A fitted model's guesses for known or invented materials:

formula & symmetry & case & theory & remark & result \\
\hline
ordered MgTe0.5Se0.5 & #122 & F dopant on a Te site (FTe), at the allowed chemical potentials that minimize its formation energy & ML-r2SCAN+rVV10 with HSE06 band edges & further charges may be stable & ΔH_f (E_F = E_VBM + E_g/2) 1.3 eV \\
F7 Ge1 Ta1 & #11 & Sn dopant on a Ge site (SnGe) & ML-DD-RSH-CAM & further charges may be stable & acceptor ionization energy (1-/0) 5.9 eV \\
Pm-3m TiTc(110) on P63/mmc MoSe2(0001), fit 2 & - & - & ML-r2SCAN+rVV10 & this method failed a lab check & interface separation energy 1.5 J/m2 \\
Co1 Fe1 Ti2(2 1 0) & #225 & - & ML-r2SCAN & - & work function φ 3.8 eV \\
N4 Ru1 Zr6(0 1 1) & #63 & - & ML-r2SCAN & - & surface energy σ 2.0 J/m2 \\
Ge1 P4 Sn1 Sr2(0 0 1) & #82 & - & ML-r2SCAN & - & surface energy σ 0.6 J/m2 \\
LuCl & P-6m2 & (20-21) surface & ML-r2SCAN+D4 & - & work function φ 3.1 eV \\
Zr2YN & Immm & (001) surface & ML-r2SCAN & - & surface energy σ 1.4 J/m2 \\
As1 O3 Sb1 & #14 & N dopant on an O site (NO) & ML-HSE06 & further charges may be stable & acceptor ionization energy (1-/0) 1.3 eV \\
C20H14SSe & P-1 & - & ML-r2SCAN+rVV10 & without LO-TO splitting & highest optical phonon frequency at Γ 3118 1/cm \\
Mg2Pd2Pt4P & I4/mmm & - & ML-r2SCAN & - & plasma frequency 4.1 eV \\
a-Ti0.44W0.41Si0.15O2.41 & - & - & ML-r2SCAN with HSE06's shift & a learned potential made the glass; this method failed a lab check & estimated optical band gap E_g from the Tauc plot 4.1 eV \\
Cu2 Te4 W1 & #112 & - & ML-HSE06 & - & estimated energy band gap 1.1 eV \\
AlFe2Au3 & P6/mmm & - & ML-r2SCAN+rVV10 & - & shear modulus μ 46 GPa \\
Ag1 Cl12 K1 Nb1 Tl3 & #146 & - & ML-r2SCAN+rVV10 & - & estimated energy band gap 0.8 eV \\
C3 Ti2 Zr1(0 1 0) & #71 & - & an ML model of the study of adsorption in HSE06+D4 (starting from r2SCAN+rVV10's structures) & - & HSE06+D4 adsorption energy of sulfur -1.6 eV \\
Mn1 S4 Y2 & #227 & - & ML-r2SCAN and r2SCAN+rVV10 & - & optical permittivity ε_opt 5.5 \\
Ba1 In2 O4 & #12 & antisite Ba on the In sublattice (BaIn) & ML-HSE06 & further charges may be stable & (0/1+) donor level above the valence band 0.6 eV \\
Ir1 Nb1 Ta2 & #225 & - & ML-r2SCAN & - & estimated energy band gap 0.0 eV \\
ZnIF & Pna21 & - & ML-HSE06+D3 & - & estimated energy band gap 4.0 eV \\
Ca2 Ge1 P2(3 1 0) & #36 & from the bulk band edges & ML-r2SCAN & - & ionization potential (IP) 3.8 eV \\
Bi1 O6 Ti2 Tl1 & #160 & - & ML-HSE06 & - & estimated energy band gap 3.0 eV \\
Pt2BiS2 (2L) & - & - & ML-r2SCAN+rVV10 & this method failed a lab check & separation work 0.54 J/m2 \\
amorphous Cu78Ti22 oxide & - & - & ML-r2SCAN+rVV10 & a learned potential made the glass & per-atom formation energy -1.7 eV/atom \\
film of tetragonal PbTiO3 (100) on tetragonal BaTiO3 (110) & - & - & ML-r2SCAN+rVV10 with HSE06 band edges & - & band offset VBM(PbTiO3) − VBM(BaTiO3) 1.0 eV \\
InxGa1−xP (x = 0.8125)/In0.5Al0.5As0.0625P0.9375 heterojunction, (001) orientation, at the in-plane lattice constant of GaSb & - & - & ML-HSE06 + SOC & this method failed a lab check & band offset VBM(In0.8125Ga0.1875P) − VBM(In0.5Al0.5As0.0625P0.9375) 0.1 eV \\
Mg3 O5 Ru1 & #12 & - & ML-LDA & - & estimated energy band gap 0.1 eV \\
Cl1 Mo1 Se4(1 -2 1) & #2 & - & ML-r2SCAN+rVV10 & - & surface energy σ 0.2 J/m2 \\
β-AlInxGa1−xO3 (x = 0.25)/β-(InxGa1−x)2O3 (x = 0.125) heterojunction, (010) orientation, at the in-plane lattice constant of β-Al0.5Ga1.5O3 & - & - & an ML model of a dielectric-dependent hybrid + SOC & this method failed a lab check & band offset VBM(β-AlIn0.25Ga0.75O3) − VBM(β-In0.25Ga1.75O3) -0.1 eV \\
Ge1 Li1 Se2(11-26) & #166 & - & ML-r2SCAN+rVV10 & - & work function φ 4.9 eV \\
NaMoCl6 & P42/m & - & ML-r2SCAN+U & - & electron band mass 4 m₀ \\
As1 N4 Ti3(1 0 0) & #221 & - & ML-r2SCAN & - & energy of fluorine adsorption with the regularized-restored SCAN (r²SCAN) functional -0.9 eV \\